Machine-learning estimates for materials that may not exist (not simulated directly)

ML-r2SCAN+U run on CrSbO4 (I41md, no. 109) finished: vib. free energy (100 K) = 78.1 meV/atom
ML-r2SCAN+rVV10 run on KCaAuSe2 (Cmme, no. 67) finished: vib. free energy (100 K) = 12.9 meV/atom
ML-r2SCAN+rVV10 run on KZnHg2S5 (P212121, no. 19) finished: vib. free energy (100 K) = 24.1 meV/atom
ML-r2SCAN meta-GGA run on Ta6TiB4O22 (Cmcm, no. 63) finished: vib. free energy (100 K) = 89.1 meV/atom
ML-r2SCAN meta-GGA run on SrCa2BiN3 (I-42m, no. 121) finished: vib. free energy (100 K) = 44.7 meV/atom
ML-r2SCAN+U+rVV10 run on Eu(NH3)2Cl2 (C2/m) finished: vib. free energy (100 K) = 181.9 meV/atom
ML-r2SCAN+rVV10 run on Ba2SnSe3F2 (Pnma, no. 62) finished: vib. free energy (100 K) = 20.7 meV/atom
ML-r2SCAN+rVV10 run on Ag2In2Te3Se (C2) finished: vib. free energy (100 K) = 8.8 meV/atom